The numbers that follow are not calculations or measurements: all are machine-learned estimates of what the specified method would give. Some random noise has been added.

The ML-estimated HSE06 hybrid DFT data give the binding energy (positive if they attract) (between neutral defects) for Se on Ge's site next to interstitial F in zinc-blende SiGe (F-43m, an ordered alloy) as 1.82 eV.
Using ML-estimated HSE06 hybrid DFT, we find that the pairing energy (> 0 is attractive) for neutral pair from neutral constituents for the N$_\text{Ge}$-Cr$_\text{i}$ associate in α-Ge is 3.0 eV.
The ML-estimated HSE06 hybrid DFT number for the stepwise interstitial binding energy of an interstitial Fe atom attached to the Be3V cluster in elemental silicon-I (remark: all defects neutral) is 2.1 eV.
We consider the Ti interstitial held at a cluster of two P substituted next to a vacancy in diamond cubic Si (Fd-3m), for which the ML-estimated HSE06 hybrid DFT sequential binding energy (energy with which the preformed neutral cluster holds one further neutral interstitial) is 2.96 eV.
When Sn on Ge's site next to interstitial Na in diamond-cubic Ge (Fd-3m) is treated with ML-estimated HSE06 hybrid DFT, the pairing energy (neutral defects, energy released on pairing) is about 0.7 eV.
In ML-estimated HSE06 hybrid DFT, the binding energy (positive if they attract) (between neutral defects) associated with the Co–Al complex (Co_Si–Al_Si) in silicon (Si) is 0.36 eV.
What does ML-estimated HSE06 hybrid DFT give for the capture energy (drop in energy on adding one neutral interstitial to the neutral cluster) of the complex formed when a single O interstitial joins a monovacancy with three S substituted in its first shell in α-Ge? about 1.33 eV.
Result for one Li atom in an interstitial position trapped by the vacancy-dopant cluster Al3V in diamond-cubic germanium, ML-estimated HSE06 hybrid DFT level, capture energy (drop in energy on adding one neutral interstitial to the neutral cluster): about 1.08 eV.
[ML-estimated HSE06 hybrid DFT] The interstitial binding energy (relative to the existing neutral cluster and a distant neutral interstitial, positive if bound) for a single AsV defect in Si after capturing one Li atom in an interstitial position is 1.61 eV.
What does ML-estimated HSE06 hybrid DFT give for the incremental interstitial binding energy of a vacant site bordered by two Zn in substitutional positions in diamond-cubic Ge (Fd3̄m, cubic) with an extra Mn atom between lattice sites attached (remark: all defects neutral)? 2.0 eV.
As for the Cl_i defect trapped by a single Ga2V defect in Ge, the neutral-interstitial binding energy with ML-estimated HSE06 hybrid DFT comes out at 3.6 eV.
Checked the ML-estimated HSE06 hybrid DFT total binding energy for a vacancy whose nearest neighbours include two N and two As in Ge (remark: all defects neutral) and got about 6.3 eV.
In the ML-estimated HSE06 hybrid DFT description of Bi on Ge's site next to N on Ge's site in diamond-cubic Ge (Fd-3m), the pair binding energy for neutral pair from neutral constituents (isolated defects minus complex) is 1.58 eV.
